Estimates for ideal, clean interfaces

Q: What does ML-predicted r2SCAN+rVV10 give for PrPt2 (100) on calcium tungstate (001) (remark: this method failed a lab check: work of separation)?
A: The work of separation is 1.42 J m⁻².

Task: estimate the ML-predicted r2SCAN+rVV10 result for magnesium diboride (10-11) on zirconium disilicide (001).
Answer: work of separation 2.29 J m⁻²

Task: estimate the ML-predicted r2SCAN+rVV10 result for niobium-germanium (110) on molybdenum digermanide (101).
Answer: work of separation 4.06 J m⁻²

Q: What does ML-predicted r2SCAN+rVV10 give for molybdenum mononitride (11-20) on Mg2NF (101) (remark: this method failed a lab check: work of separation)?
A: The work of separation is 1.42 J m⁻².

Q: What does ML-predicted r2SCAN+rVV10 give for magnesium diboride (10-10) on potassium chloride (100) (remark: this method failed a lab check: work of separation)?
A: The work of separation is 0.52 J m⁻².

Task: estimate the ML-predicted r2SCAN+rVV10 result for sodium bromide (100) on nickel oxide (100).
Answer: work of separation 0.47 J m⁻²

Task: estimate the ML-predicted r2SCAN+rVV10 result for TiW (111) [bcc (111)] on silver iodide (111)A (remark: this method failed a lab check: work of separation).
Answer: work of separation 1.94 J m⁻²

Task: estimate the ML-predicted r2SCAN+rVV10 result for bcc tungsten (110) on CaZnF4 (101) (remark: this method failed a lab check: work of separation).
Answer: work of separation 1.43 J m⁻²

Task: estimate the ML-predicted r2SCAN+rVV10 result for ZrNi3 (10-10) on molybdenum (111).
Answer: work of separation 4.33 J m⁻²

Task: estimate the ML-predicted r2SCAN+rVV10 result for KPrS2 (0001) on tetragonal barium titanate (110).
Answer: work of separation 0.41 J m⁻²

Task: estimate the ML-predicted r2SCAN+rVV10 result for tin diselenide (0001) on antimony telluride (0001).
Answer: work of separation 0.25 J m⁻²

Task: estimate the ML-predicted r2SCAN+rVV10 result for XeIF7 (001) on rubidium hexachloroplumbate (100).
Answer: work of separation 0.17 J m⁻²

Q: What does ML-predicted r2SCAN+rVV10 give for Pm-3m Ti3AlC(100) on Fm-3m HoTe(100)?
A: The work of separation is 2.25 J m⁻².

Task: estimate the ML-predicted r2SCAN+rVV10 result for nickel monosilicide (001) on neodymium antimonide (100).
Answer: work of separation 1.67 J m⁻²

Task: estimate the ML-predicted r2SCAN+rVV10 result for erbium antimonide (100) on beryllium silicon nitride (010) (remark: this method failed a lab check: work of separation).
Answer: work of separation 1.14 J m⁻²

Task: estimate the ML-predicted r2SCAN+rVV10 result for the orthorhombic perovskite-structured sodium tantalate (120)/chromium (110) interface (remark: this method failed a lab check: a work of adhesion's change between two substrates).
Answer: work of separation 1.49 J m⁻²

Task: estimate the ML-predicted r2SCAN+rVV10 result for lithium (100) on germanium (111) (remark: this method failed a lab check: work of separation).
Answer: work of separation 2.18 J m⁻²

Q: What does ML-predicted r2SCAN+rVV10 give for P42/mnm IrO2(100) on P42/m PdS(110) (remark: this method failed a lab check: work of separation)?
A: The work of separation is 1.65 J m⁻².

Task: estimate the ML-predicted r2SCAN+rVV10 result for iron rhodium (110) on Li2CeP2 (0001) (remark: this method failed a lab check: work of separation).
Answer: work of separation 1.58 J m⁻²

Q: What does ML-predicted r2SCAN+rVV10 give for Pd(111) on NiSi(011) (MnP structure) (remark: this method has passed no lab check, and failed one on pairs that react)?
A: The work of separation is 4.1 J m⁻².

Task: estimate the ML-predicted r2SCAN+rVV10 result for titanium disilicide (001) (Fddd) on Y5Ge3 (0001).
Answer: work of separation 2.73 J m⁻²

Task: estimate the ML-predicted r2SCAN+rVV10 result for gold (110) on Sc4C3 (100) (remark: this method failed a lab check: work of separation).
Answer: work of separation 2.98 J m⁻²

Task: estimate the ML-predicted r2SCAN+rVV10 result for FeAl6 (001) on lutetium monosulfide (100).
Answer: work of separation 1.57 J m⁻²

Q: What does ML-predicted r2SCAN+rVV10 give for BaNb4O6 (001) on aluminum (100)?
A: The work of separation is 1.26 J m⁻².

Q: What does ML-predicted r2SCAN+rVV10 give for P63/mmc Cr2AlC(0001) on Fddd Sc2S3(001) (remark: this method failed a lab check: work of separation)?
A: The work of separation is 1.94 J m⁻².

Task: estimate the ML-predicted r2SCAN+rVV10 result for molybdenum diboride (10-11) on trinickel diselenide (11-20).
Answer: work of separation 4.13 J m⁻²

Q: What does ML-predicted r2SCAN+rVV10 give for Ca3PN (100) on SrCaSi (100)?
A: The work of separation is 1.39 J m⁻².

Q: What does ML-predicted r2SCAN+rVV10 give for P-3m1 Sc2C(01-11) on Fm-3m NaF(100) (remark: this method failed a lab check: work of separation)?
A: The work of separation is 0.97 J m⁻².

Q: What does ML-predicted r2SCAN+rVV10 give for iron monoboride (001) on potassium magnesium fluoride (110) (remark: this method failed a lab check: work of separation)?
A: The work of separation is 0.64 J m⁻².

Task: estimate the ML-predicted r2SCAN+rVV10 result for CuZn(110) on Ni2Si(101) (Co2Si structure) (remark: this method has passed no lab check, and failed one on pairs that react).
Answer: work of separation 3.1 J m⁻²

Task: estimate the ML-predicted r2SCAN+rVV10 result for silicon diselenide (100) on potassium hexafluorosilicate (111).
Answer: work of separation 0.13 J m⁻²

Task: estimate the ML-predicted r2SCAN+rVV10 result for tungsten mononitride (10-12) on palladium diselenide (001) (remark: this method failed a lab check: work of separation).
Answer: work of separation 2.77 J m⁻²